Rough figures, taken from calculations and perturbed at random.

Approximate r²SCAN | Ga in Ag at 900 K | segregation free energy at grain boundaries (ΔF$_{seg}$) | -0.3 eV
Checked the approximate r²SCAN segregation free energy at grain boundaries (ΔF$_{seg}$) for Pt with K in solid solution (800 K) and got -1.0 eV.
Applied to Br in Co at 550 K, approximate r²SCAN gives the segregation free energy at grain boundaries (ΔF$_{seg}$) as about -1.57 eV.
System: Ag with Mg in solid solution (750 K); functional: approximate r²SCAN; segregation free energy at grain boundaries (ΔF$_{seg}$): -0.02 eV.
The value we adopt for the approximate r²SCAN segregation free energy at grain boundaries (ΔF$_{seg}$) of F in Pt at 600 K is about -0.6 eV.
Approximate r²SCAN segregation free energy at grain boundaries (ΔF$_{seg}$) for Au with F in solid solution (600 K): about -0.18 eV.
For reference, the approximate r²SCAN segregation free energy at grain boundaries (ΔF$_{seg}$) for Co with Hg in solid solution (400 K) is about -0.87 eV.
For the segregation free energy at grain boundaries (ΔF$_{seg}$) of Pd with Cu in solid solution (750 K), approximate r²SCAN yields -0.17 eV.
The segregation free energy at grain boundaries (ΔF$_{seg}$) obtained with approximate r²SCAN for Zr in hcp Co at 400 K is -0.51 eV.
The segregation free energy at grain boundaries (ΔF$_{seg}$) obtained with approximate r²SCAN for Ru with I in solid solution (450 K) is -1.5 eV.
If approximate r²SCAN is used for Al with Pb in solid solution (800 K), the resulting segregation free energy at grain boundaries (ΔF$_{seg}$) is -0.67 eV.
The segregation free energy at grain boundaries (ΔF$_{seg}$) for Ta with Fe in solid solution (650 K), according to approximate r²SCAN, is -0.5 eV.
We report the approximate r²SCAN segregation free energy at grain boundaries (ΔF$_{seg}$) for Ni in Rh at 450 K as about -0.32 eV.
Checked the approximate r²SCAN segregation free energy at grain boundaries (ΔF$_{seg}$) for Tl-doped hcp-Co at 400 K and got about -0.17 eV.
The approximate r²SCAN segregation free energy at grain boundaries (ΔF$_{seg}$) for Mo with Pd in solid solution (900 K) is -1.04 eV.
The segregation free energy at grain boundaries (ΔF$_{seg}$) for Co with Nb in solid solution (650 K), according to approximate r²SCAN, is -0.74 eV.
